Surrogate-model predictions

Im-3m Mo(110) on I4/mmm Pt2Si(101) was studied in estimated r2SCAN+rVV10, where its work of separation equals 3.85 J/m².

Within estimated r2SCAN+rVV10, Pm-3m CsPbCl3(100) on Cmce BaB2Se6(001) is found to have a work of separation of 0.31 J/m².

Fd-3m LiZn(110) on P63/mmc AgAlO2(10-10) was studied in estimated r2SCAN+rVV10 (remark: this method failed a lab check: work of separation), where its work of separation equals 1.75 J/m².

Within estimated r2SCAN+rVV10, Fm-3m Pd(100) on R-3m MgAl2Se4(0001) (remark: this method failed a lab check: work of separation) is found to have a work of separation of 1.01 J/m².

Within estimated r2SCAN+rVV10, Im-3m Mo(110) on I4/mmm K2UO4(001) (remark: this method failed a lab check: work of separation) is found to have a work of separation of 0.63 J/m².

tetragonal Pt$_2$Si(101) with a body-centered cubic Nb(100) overlayer was studied in estimated r2SCAN+rVV10, where its work of separation equals 4.12 J/m².

Within estimated r2SCAN+rVV10, cubic AlP(100) with a tetragonal MoSi$_2$(110) overlayer (remark: this method failed a lab check: work of separation) is found to have a work of separation of 1.87 J/m².

B2 TbZn(111) with a hexagonal Nb$_5$N$_6$(0001) overlayer was studied in estimated r2SCAN+rVV10, where its work of separation equals 3.67 J/m².